* La3GaBi (space group Pm-3m), neutral vacancy on the Bi sublattice (VBi), Bi-rich: ML-r²SCAN+rVV10 defect formation energy 4.07 eV
* Nb3Fe3Cu6Pd4Rh3 (space group R3): ML-r²SCAN bare plasma frequency ωpl 2.34 eV
* AlxGa1−xAs (x = 0.6875)–In0.375Al0.25Ga0.375As0.5625P0.4375 heterointerface, (001) orientation, at the in-plane lattice constant of Si0.25Ge0.75: ML-HSE06+SOC (remark: this method failed a lab check) conduction band discontinuity ΔEc (positive if higher in In0.375Al0.25Ga0.375As0.5625P0.4375) -0.08 eV
* V3Rh on GaP(001): ML-r²SCAN interface energy E_int 0.51 J/m²
* Ag2P3 (space group C2/m): ML-r²SCAN isotope-pure κph at T = 300 K, averaged over directions (BTE, r2SCAN) 1.51 W/m-K
* SrNi2GePt7 (space group P-1), (010) surface: ML-r²SCAN WF 4.28 eV
* Sn(100) on top of fluorite-type CaF2(110): ML-r²SCAN+rVV10 with HSE06 band edges Ec − EF at the interface 4.35 eV
* Lu4ScVCuO9 (space group P1), evaluated at temperature T = 300 K: ML-r²SCAN phonon thermal conductivity of the isotopically pure crystal 4.6 W/m-K
* MnTa11N12 (space group C2), (11-1) face: ML-r²SCAN specific surface energy 2.73 J/m²
* LuGa11In4P16 (space group P21): ML-r²SCANh predicted energy gap 2.19 eV
* Ga2HfTiO7 (space group P4122): ML-r²SCAN electronic part of the relative permittivity (εel) 4.52
* Gd2Hf2Si2O11 (space group P21): ML-r²SCAN, quasi-harmonic to first order r²SCAN orientation-averaged coefficient of linear thermal expansion at 300 K 5.1 ppm/K